Learned estimates of DFT results for real and hypothetical materials:

TlSr₂Al₂F₁₁ (thallium strontium aluminum fluoride) in I4/mmm by ML-DFT-r2SCAN -> bulk modulus K 66 GPa
1L-MoSe₂/Cu(111) by ML-r2SCAN+rVV10 with HSE06 band edges (remark: this method failed a lab check) -> barrier height Φ_Bn 0.60 eV
PtCoO₂/AlGaN₂(0001̄) Schottky contact by ML-DFT-r2SCAN -> interface energy -2.34 J/m2
K₂Se₂O₇(111) in P1 by ML-DFT-r2SCAN -> IP 7.12 eV
CdGa12P12S in R3 by ML-DFT-r2SCAN -> enthalpy of formation -0.52 eV/atom
C32H20Co2Rh2O8 in C2/m by ML-r2SCAN+rVV10 -> effective mass of a hole (m*_h) 8.7 m0
LaVO4 in I41/amd, C on O's site by ML-DFT-HSE06 (remark: further charges may be stable) -> ε(0/+1) − E_v 2.95 eV
hexagonal BN(0001) on top of orthorhombic CsO(011) by ML-r2SCAN+rVV10 with HSE06 band edges -> VBO (BN relative to CsO) -3.82 eV